Estimated by a model fitted to DFT

{"compound": "4H-SiC", "system": "nearest-neighbour pair of the Ti_Si substitutional defect and the Cl interstitial", "method": "estimated HSE06", "remark": "shallow levels aren't counted", "0/-1 level, VBM-referenced [eV]": 2.5}
{"compound": "baddeleyite-type HfO2", "system": "first-neighbour pair formed by Ca substituting for Hf and a single Ag atom replacing Hf", "method": "ML-estimated HSE06", "remark": "shallow levels aren't counted", "transition level above valence band (0/-1) [eV]": 0.8}